BaCa4Ge3 (space group No. 123) / ML-r²SCAN / ε2 at 1.5 eV excluding the intraband (Drude) term: 7
SnO(001) on a BaAgP(11-20) substrate / ML-r2SCAN+rVV10 with HSE06 band edges / CBM of SnO relative to BaAgP: -0.8 eV
La3Ni4Zn2 (space group C2/m) / ML-r²SCAN / ε2 at 0.75 eV excluding the intraband (Drude) term: 51
Ca8Ge3Au9 (space group No. 155) / ML-r²SCAN / unscreened plasma energy of the conduction electrons: 2.5 eV
FrBC2F8 (space group P21/m) / ML-r2SCAN shifted to the HSE06 gap / maximum theoretical PV efficiency for a 0.5-micrometer-thick absorber (direct absorption only): 0 %
Sr4PbO6 (space group No. 167) / ML-r2SCAN shifted to the HSE06 gap / optical anisotropy Δn (589 nm): 0.03
Zn3W2O9 (space group P-1), at 300 K / ML-r²SCAN / median mean free path of heat carriers: 15 nm
BaCdInBi2 (space group No. 194) / ML-r2SCAN+rVV10 / average sound velocity: 1.6 km s⁻¹
SrAgScTe3 (space group No. 11) / ML-r²SCAN / effective mass of the electron polaron: 0.6 m₀
RbOs2O6 (space group Fd-3m) / ML-r²SCAN / Fermi-level density of states g(EF) in the presence of SOC: 0.31 per eV per atom
Pt5Au4 (space group No. 54) / ML-r²SCAN / abs. cross section per particle volume (small sphere in water, 700–1350 nm): 3.1 μm²/μm³
RaSr2P2 (space group No. 36) / ML-r2SCAN+rVV10 / max. phonon frequency: 287 cm^-1
FrGeCrF6 (space group No. 74) / ML-r2SCAN+U / net magnetization: 0.02 T
Na2NiO2 (space group No. 71), calculated at 300 K / ML-r2SCAN+U / median mean free path of heat carriers: 27 nm
VPd6Te (space group No. 123) / ML-r²SCAN / Fermi-level density of states g(EF) in the presence of SOC: 0.7 per eV per atom
K5V2S6 (space group No. 15) / ML-HSE / optical refractive index: 2.0